# Machine-learning estimates for real and hypothetical materials (not simulated directly)

We ran ML-r²SCAN and HSE06 on MgTiO3 (space group P21) and found that its εs is 20.2.
When Y₂Ti₄O₁₁ (space group C2/c) is calculated with ML-DFT-r2SCAN, the εs is 28.5.
We ran ML-DFT-r2SCAN on SrLa₃SbSe₄ (space group P2/m) and found that its εs is 17.9.
We ran ML-r²SCAN and HSE06 on K₃O(NO₂) (space group I4cm) and found that its εs is 8.5.
We ran ML-r²SCAN+rVV10 on Ca₂Sc₂Ga₄HgTe₁₂ (space group P-1) and found that its εs is 17.4.
When CsAgZrSeS₂ (space group P2₁/m) is calculated with ML-r²SCAN+rVV10, the εs is 20.9.
We ran ML-r²SCAN+rVV10 and HSE06 on C₁₀H₈MoN₆O₄S₂ (space group P-1) and found that its εs is 4.94.
When fluorapatite (calcium fluoride phosphate) is calculated with ML-DFT-r2SCAN, the εs is 10.0.
When AgFeGaS₃ (space group Cm) is calculated with ML-r²SCAN and HSE06, the εs is 8.8.
We ran ML-DFT-r2SCAN on MgAl₃SbO₈ (space group R-3m) and found that its εs is 8.2.
When BeCdSn₂P₄ (space group I-4) is calculated with ML-DFT-r2SCAN, the εs is 12.7.
When Rb2PtCl4 (space group P4/mmm) is calculated with ML-r²SCAN and r²SCAN+rVV10, the εs is 4.32.